Approximate values from a learned model for real and hypothetical materials

Calculations on CsTl₃(TeO₃)₂ (No. 147) with ML-r2SCAN meta-GGA yield a m_h* of 1.48 m_e.
With ML-r2SCAN+rVV10, we obtain for C₁₂H₂₂N₂O₃Se (No. 7) a m_h* of 9.9 m_e.
Calculations on NiH₄C₄O₆ (No. 15) with ML-r2SCAN meta-GGA yield a m_h* of 4.5 m_e.
With ML-r2SCAN+rVV10, we obtain for Ca4P2Te (Fd-3m) a m_h* of 3.13 m_e.
Calculations on GaVO4 (Pnc2) with ML-r2SCAN meta-GGA yield a m_h* of 2.87 m_e.
With ML-HSE06 with spin-orbit coupling where it matters, averaged at 300 K, over all directions, we obtain for ordered ZnTe₀.₂S₀.₈ (No. 119) a direction-averaged hole mass from HSE06 of 0.58 m_e.
With ML-r2SCAN meta-GGA, we obtain for ordered CaSe₀.₂S₀.₈ (No. 5) a m_h* of 0.88 m_e.
With ML-r2SCAN meta-GGA, we obtain for SnSi2O6 (C2/c) a m_h* of 4.0 m_e.
With ML-r2SCAN meta-GGA, we obtain for C₃H₈NNaO₆S (No. 14) a m_h* of 15.7 m_e.
Calculations on C₁₂H₁₈F₄O₆ (No. 18) with ML-r2SCAN+rVV10 yield a m_h* of 15.1 m_e.
With ML-r2SCAN meta-GGA, we obtain for Ca₂P₆O₁₇ (No. 4) a m_h* of 18.6 m_e.
With ML-r2SCAN meta-GGA, we obtain for Ca3Ta2O8 (C2/c) a m_h* of 5.2 m_e.
Calculations on ordered Cs₀.₅Rb₀.₅BaSiHO₄ (No. 15) with ML-r2SCAN meta-GGA yield a m_h* of 8.7 m_e.
Calculations on AgCuVO4 (I-4) with ML-r2SCAN meta-GGA yield a m_h* of 4.4 m_e.
With ML-r2SCAN meta-GGA, we obtain for YCo₃O₆ (No. 62) a m_h* of 7.6 m_e.
Calculations on InTe2Se (P21/c) with ML-r2SCAN+rVV10 yield a m_h* of 0.77 m_e.